Typical ML-estimated band gap E_g of Mo0.69W0.31S0.6Se1.4: 1.7 electron volts
Typical ML-estimated band gap E_g of GaC₀.₀₀₀₁N₀.₉₉₉₉: 3.4 electron volts